Compound  Symmetry  Case  Functional  Result
GaPtRhLi  I-4m2  -  ML-r2SCAN  E_coh (SOC) 4.38 eV/atom
Sn3Ba9Br8Cl4F12  C2/m  -  ML-HSE06  estimated minimum vertical gap between the valence and conduction bands 4.07 eV
PdIrSb  P2_1/m  -  ML-r2SCAN  reflectance at 650 nm 55.8 %
LaAu2Al3  C2/m  -  ML-r2SCAN  density of states at the Fermi energy including spin-orbit interaction 0.342 per eV per atom
CaCdFe3S2O3  Pbam  at 300 K  ML-r2SCAN  lattice contribution to the thermal conductivity with 100 nm grains 1.59 W/m·K
Ba2AlIn4Se5S3  P-1  -  ML-r2SCAN+rVV10  elastic modulus c11 64 GPa
GaSnSi  Pnma  -  ML-r2SCAN  imaginary part of the interband dielectric function at 2 eV 32.4
HfSe2IBr  P-1  -  ML-r2SCAN+rVV10 shifted to the HSE06 gap  direct absorption edge (α = 10 μm⁻¹) 2.76 eV
CuPdRu2Sc4  R-3m  -  ML-r2SCAN  imaginary part of the interband dielectric function at 2 eV 12.8
FrK4Ga2Sb5  P-43m  -  ML-r2SCAN+rVV10 shifted to the HSE06 gap  direct absorption edge (α = 10 μm⁻¹) 1.72 eV
EuInBr3  R-3  -  ML-r2SCAN+rVV10  E_coh (SOC) 3.38 eV/atom
Zr6CrY17O36  P1  -  ML-r2SCAN  max. phonon frequency 671 1/cm